formula  symmetry  case  functional  remark  result
O₁₀PbSb₂Sr₂Y₂  P2₁/c  (010) face  ML-r2SCAN  -  ionization potential (IP) 5.32 eV
Hf2Nb6Rh  C2/m  -  ML-r2SCAN  -  ħω_p 4.40 eV
AlRh₅  P6̄2m  -  ML-r2SCAN  -  ħω_p 4.08 eV
GaAlSbSe  P-3m1  -  ML-r²SCAN+rVV10  -  rigidity modulus 20.0 GPa
Mo9Si  P-4m2  -  ML-r2SCAN  -  ΔEf -0.06 eV atom⁻¹
GeIrMgRuZr  Cmm2  -  ML-r2SCAN  -  ΔEf -0.61 eV atom⁻¹
Co₁₀Mn₃₀Ni₃  R3̄m  (101̄1) face  an ML model of the study of adsorption in HSE06 (starting from r²SCAN's structures)  -  HSE06 adsorption energy of S -2.54 eV
a-Si₀.₇₁B₀.₁₈Y₀.₁₁O₁.₄₆₇N₀.₂₅₉  -  -  ML-r²SCAN+rVV10  a learned potential made the glass  formation energy relative to the pure elements -2.66 eV atom⁻¹
Fe3Co3PdPt2  I4mm  -  ML-LDA  -  rigidity modulus 94 GPa
SrTiO₃–SrSn₀.₇₅Zr₀.₂₅O₃ heterointerface (substrate: SrZrO₃(001))  -  -  an ML model of a dielectric-dependent hybrid+SOC  this method failed a lab check  valence-band edge of the first layer above that of the second layer 1.05 eV
GeO₃Pd  C2/m  antisite Ge on the O sublattice (GeO)  ML-r²SCAN+rVV10 with HSE06 band edges  further charges may be stable  (0/-1) CTL above the VBM 1.80 eV
C₉H₆N₂O  P1̄  -  ML-r²SCAN+rVV10  -  predicted band-gap energy 2.43 eV
AuRh₄Sc₃  R3̄m  (101̄1) face  an ML model of the study of adsorption in HSE06+D4 (starting from r²SCAN's structures)  -  HSE06-D4 Ead of O -1.35 eV
CrPt₂Rh₈  C2/m  -  ML-r2SCAN  -  compression modulus 263 GPa
O₆SiSnZr  Cm  Zr/Sn site exchange, charge: 0  ML-r2SCAN  -  antisite pair formation energy (nearby sites) -0.30 eV
B₅O₁₀TlZn  P2₁/c  -  ML-r²SCAN and PBEsol+U  -  static εr 10.0